Formula; Theory; Remark; Elastic modulus [GPa]
amorphous lanthanum zirconium aluminum silicon oxide (La0.4Zr0.27Al0.25Si0.08O1.675); ML-r2SCAN+rVV10; a learned potential made the glass; 100
amorphous silicon zinc indium aluminum oxide (Si0.45Zn0.29In0.21Al0.05O1.58); ML-r2SCAN+rVV10; a learned potential made the glass; 83
amorphous B37Nb33Ge22P8 oxide; ML-r2SCAN+rVV10; a learned potential made the glass; 48.6
a-C-Si-H-O (23 at.% Si, 11 at.% H and 5 at.% O, balance C, mass density 2.606 g cm⁻³); ML-r2SCAN+rVV10; a learned potential made the glass; 229
a-Ge-Se-P (34 at.% Se and 6 at.% P, balance Ge); ML-r2SCAN+rVV10; a learned potential made the glass; 46.4
a-Nb17.8Ge17.8O32.8N31.5; ML-r2SCAN+rVV10; a learned potential made the glass; 107
a-Si0.797N0.203:H (26 at.% H, mass density 2.148 g cm⁻³); ML-r2SCAN+rVV10; a learned potential made the glass; 90
a-Sc34.3Mg16.1O13.4N36.2; ML-r2SCAN+rVV10; a learned potential made the glass; 137
amorphous Hf58Ta42 oxide; ML-r2SCAN+rVV10; a learned potential made the glass; 125
amorphous Fe75Zr13Ni4B8; ML-r2SCAN meta-GGA; "a learned potential made the glass; the modulus is about 15% above a fully relaxed glass's"; 130
amorphous zinc tin germanium indium oxide (Zn0.56Sn0.19Ge0.18In0.07O1.405); ML-r2SCAN+rVV10; a learned potential made the glass; 98
amorphous Si97Mg3 oxynitride with 71% N; ML-r2SCAN+rVV10; a learned potential made the glass; 207
a-B-Ti-C (33 at.% Ti and 9 at.% C, balance B, mass density 2.229 g cm⁻³); ML-r2SCAN+rVV10; a learned potential made the glass; 277
amorphous boron calcium zinc aluminum oxide (B0.55Ca0.19Zn0.16Al0.1O1.325); ML-r2SCAN+rVV10; a learned potential made the glass; 63
amorphous Ti49La40Si11 oxide; ML-r2SCAN+rVV10; a learned potential made the glass; 94
a-Si18.4Nb9.2Hf9.2O33.5N29.7; ML-r2SCAN+rVV10; a learned potential made the glass; 138
amorphous silicon zirconium boron oxide (Si0.6Zr0.33B0.07O1.965); ML-r2SCAN+rVV10; a learned potential made the glass; 70
a-Te-Zn-As (35 at.% Zn and 22 at.% As, balance Te); ML-r2SCAN+rVV10; a learned potential made the glass; 32.5
a-Si0.4C0.314N0.286:H (30 at.% H, mass density 2.713 g cm⁻³); ML-r2SCAN+rVV10; a learned potential made the glass; 228
a-Bi38.7Mg3.8O48.9N8.6; ML-r2SCAN+rVV10; a learned potential made the glass; 44.3
a-Si18.6Mg11.5Al4.7La4.7O55.6N4.8; ML-r2SCAN+rVV10; a learned potential made the glass; 99
a-S-Sb-Ga (32 at.% Sb and 19 at.% Ga, balance S); ML-r2SCAN+rVV10; a learned potential made the glass; 31.9
a-Ga-Ge-S-In (28 at.% Ge, 22 at.% S and 9 at.% In, balance Ga); ML-r2SCAN+rVV10; a learned potential made the glass; 75
a-Te-S-Ge-Se (31 at.% S, 5 at.% Ge and 5 at.% Se, balance Te); ML-r2SCAN+rVV10; a learned potential made the glass; 17.5
amorphous silicon yttrium aluminum oxide (Si0.54Y0.31Al0.15O1.77); ML-r2SCAN+rVV10; a learned potential made the glass; 89
a-(Si0.68Ti0.25Sn0.07)O2; ML-r2SCAN+rVV10; a learned potential made the glass; 65
a-Co-Si (48 at.% Si, balance Co); ML-r2SCAN meta-GGA; "a learned potential made the glass; the modulus is about 15% above a fully relaxed glass's"; 196
amorphous phosphorus niobium zirconium oxide (P0.62Nb0.22Zr0.16O2.42); ML-r2SCAN+rVV10; a learned potential made the glass; 62
amorphous tungsten germanium hafnium oxide (W0.52Ge0.31Hf0.17O2.52); ML-r2SCAN+rVV10; a learned potential made the glass; 43.9
amorphous Hf59Ti41 oxynitride with 20% N; ML-r2SCAN+rVV10; a learned potential made the glass; 152
amorphous C58Y24Ti18 at 2.903 g/cm³; ML-r2SCAN+rVV10; a learned potential made the glass; 229
a-S-Bi-Ga-Se (27 at.% Bi, 15 at.% Ga and 10 at.% Se, balance S); ML-r2SCAN+rVV10; a learned potential made the glass; 27.7